Estimates for ideal, clean interfaces

surrogate r2SCAN+rVV10 predicts that MgF2(101) grown on PrSF(001) has a W_sep of 0.5 J/m^2.

surrogate r2SCAN+rVV10 gives Fe2B(001) grown on BaMoO3(100) a W_sep of 2.9 J/m^2.

surrogate r2SCAN+rVV10 predicts that Sc2S3(001) grown on BaCu2Se2(001) has a W_sep of 1.1 J/m^2.

surrogate r2SCAN+rVV10 gives CuAu3(110) grown on NiSi2(110) a W_sep of 2.7 J/m^2.

surrogate r2SCAN+rVV10 predicts that CuInS2(101) grown on ZnSnF6(01-12) has a W_sep of 0.5 J/m^2.

surrogate r2SCAN+rVV10 predicts that P4/nmm LaOCl(001) on I41/amd YPO4(110) has a W_sep of 0.5 J/m^2.

surrogate r2SCAN+rVV10 gives Pm-3m TmIn3(110) on Pm-3m MgPd(110) a W_sep of 2.2 J/m^2.

surrogate r2SCAN+rVV10 gives Pm-3m MgPd(110) on I4/mmm TiAl3(112) a W_sep of 2.8 J/m^2.

surrogate r2SCAN+rVV10 predicts that ZrTe(10-10) grown on Y3TaO7(010) (remark: this method failed a lab check: work of separation) has a W_sep of 0.9 J/m^2.

surrogate r2SCAN+rVV10 predicts that hexagonal C(0001) grown on SrGa4O7(110) (remark: this method failed a lab check: work of separation) has a W_sep of 0.3 J/m^2.

surrogate r2SCAN+rVV10 gives TiN(100) grown on PrHg(110) a W_sep of 1.4 J/m^2.

surrogate r2SCAN+rVV10 predicts that Pt2Ge3(100) grown on Ta2N(10-10) has a W_sep of 3.4 J/m^2.